# Approximate values from a learned model for possibly hypothetical materials (not first-principles results)

Compound; Functional; Remark; Unrelaxed W_sep [J m⁻²]
crystalline Ru3Ti gate electrode on a-HfO2, with 4.5 interfacial O atoms per nm²; ML-r²SCAN; a learned potential made the glass; 3.2
Y3Si gate electrode on a-HfO2; ML-r²SCAN; a learned potential made the glass; 3.7
crystalline Hf3ScC4 on amorphous Al2O3 with 2 O/nm² between them; ML-r²SCAN; a learned potential made the glass; 3.6
Ni3Cr on amorphous SiO2; ML-r²SCAN; a learned potential made the glass; 0.8
largely disordered La3Mo gate electrode on a-HfSiO4, with 4.5 interfacial O atoms per nm²; ML-r²SCAN; a learned potential made the glass; 2.9
crystalline YWN2 gate electrode on a-HfO2; ML-r²SCAN; a learned potential made the glass; 2.3
NbSb gate electrode on a-HfO2; ML-r²SCAN; a learned potential made the glass; 0.5
AlFe gate electrode on a-ZrO2, with 4.5 interfacial O atoms per nm²; ML-r²SCAN; a learned potential made the glass; 3.3